Estimated by a model fitted to DFT

| Crystal | Theory | Work of separation [J/m²] |
|---|---|---|
| I4/mcm Mo2B(001) on Fd-3m YNi2(100) | ML-r2SCAN+rVV10 | 4.3 |
| Nb3Sn(110) grown on Ba3SnO(110) | ML-r2SCAN+rVV10 | 1.59 |
| GeSe(001) grown on NaCl(100) | ML-r2SCAN+rVV10 | 0.17 |
| P4/mmm SrNb4O6(001) on Pm-3m ScAl3(111) | ML-r2SCAN+rVV10 | 1.23 |